Rough figures, taken from calculations and perturbed at random.

The approximate r2SCAN+rVV10 with HSE06 band edges result for the hole barrier from the lower sheet into the upper of 1L-InOCl/1L-SnO (remark: this method failed a lab check: barrier for holes) is about 2.47 eV.
The approximate r2SCAN+rVV10 with HSE06 band edges data give the hole barrier from the lower sheet into the upper for 1L-PbO/1L-PtSe2 (remark: this method failed a lab check: barrier for holes) as about -0.1 eV.
Question: For MgCl2 on Mo0.5W0.5S2 (remark: this method failed a lab check: barrier for holes), what is the hole barrier from the lower sheet into the upper in approximate r2SCAN+rVV10 with HSE06 band edges? Answer: about 2.86 eV.
The approximate r2SCAN+rVV10 with HSE06 band edges number for the hole barrier from the lower sheet into the upper of PbFI on MoTe2 (remark: this method failed a lab check: barrier for holes) is 1.3 eV.
Note that the approximate r2SCAN+rVV10 with HSE06 band edges hole barrier from the lower sheet into the upper for 1L-PtTeS/1L-GaS (remark: this method failed a lab check: barrier for holes) is -0.77 eV.
Checked the approximate r2SCAN+rVV10 with HSE06 band edges hole barrier from the lower sheet into the upper for 1L-GaS/1L-WTe2 (remark: this method failed a lab check: barrier for holes) and got 2.08 eV.
